Formula; Theory; Remark; E_form [eV per atom]
amorphous S16Sn19Te65; ML-r2SCAN+rVV10; a learned potential made the glass; 0.0
amorphous 68.4SiO2-19.1K2O-9.2Al2O3-3.3B2O3 (mol%); ML-r2SCAN+rVV10; a learned potential made the glass; -2.9
amorphous Si53C10N11H26 (mass density 2.504 g cm⁻³); ML-r2SCAN+rVV10; a learned potential made the glass; 0.0
amorphous 94.7TiO2-5.3Al2O3 (mol%); ML-r2SCAN+rVV10; a learned potential made the glass; -3.3
amorphous Ni64B21Ti4Zr11; ML-r2SCAN; a learned potential made the glass; -0.3
amorphous Ge29In13As7Te51; ML-r2SCAN+rVV10; a learned potential made the glass; -0.1
amorphous As17Ta83; ML-r2SCAN+rVV10; a learned potential made the glass; -0.1
amorphous Sb25Ge63Te12; ML-r2SCAN+rVV10; a learned potential made the glass; 0.2
amorphous Fe52Co40P8; ML-r2SCAN; a learned potential made the glass; 0.0
amorphous 48.7In2O3-17.7Na2O-23SnO2-10.6Ga2O3 (mol%); ML-r2SCAN+rVV10; a learned potential made the glass; -1.8
amorphous B0.55Pb0.45O0.56N0.477; ML-r2SCAN+rVV10; a learned potential made the glass; -1.5
amorphous 37La2O3-43.5ZrO2-8B2O3-11.6TiO2 (mol%); ML-r2SCAN+rVV10; a learned potential made the glass; -3.6
amorphous Al17As14Se69; ML-r2SCAN+rVV10; a learned potential made the glass; -0.3
amorphous Fe57La43 oxide; ML-r2SCAN+rVV10; a learned potential made the glass; -2.9
amorphous B0.85La0.15O0.896N0.403; ML-r2SCAN+rVV10; a learned potential made the glass; -2.2
amorphous 74SnO2-26ZrO2 (mol%); ML-r2SCAN+rVV10; a learned potential made the glass; -2.2
amorphous Ni6Sb6Se88; ML-r2SCAN+rVV10; a learned potential made the glass; 0.0
amorphous Ir80Al11Zr9; ML-r2SCAN; a learned potential made the glass; -0.3
amorphous 66.7In2O3-16.7SiO2-16.7ZnO (mol%); ML-r2SCAN+rVV10; a learned potential made the glass; -1.9
amorphous Ni90H10 (mass density 2.140 g cm⁻³); ML-r2SCAN+rVV10; a learned potential made the glass; 0.2
amorphous In0.56Ge0.37Si0.07O1.251N0.313; ML-r2SCAN+rVV10; a learned potential made the glass; -1.6
amorphous Ge18In9Se38Te35; ML-r2SCAN+rVV10; a learned potential made the glass; -0.2
amorphous La60Si36Co4 oxynitride with 37% N; ML-r2SCAN+rVV10; a learned potential made the glass; -2.7
amorphous Ag22Sn14Te64; ML-r2SCAN+rVV10; a learned potential made the glass; 0.0
amorphous Sn27Ga6S7Se60; ML-r2SCAN+rVV10; a learned potential made the glass; -0.3
amorphous Cu74Al17Co9; ML-r2SCAN; a learned potential made the glass; 0.0
amorphous C49Si32H15Zn4 (mass density 2.695 g cm⁻³); ML-r2SCAN+rVV10; a learned potential made the glass; 0.2
amorphous As10Se42Ba48; ML-r2SCAN+rVV10; a learned potential made the glass; -1.7
amorphous Al0.63W0.37O0.543N1.008; ML-r2SCAN+rVV10; a learned potential made the glass; -1.7
amorphous Si78C22 (mass density 2.560 g cm⁻³); ML-r2SCAN+rVV10; a learned potential made the glass; 0.3
amorphous Si33B67; ML-r2SCAN; a learned potential made the glass; 0.2
amorphous 50.4P2O5-23.3SnO2-21.7SiO2-4.7Al2O3 (mol%); ML-r2SCAN+rVV10; a learned potential made the glass; -2.4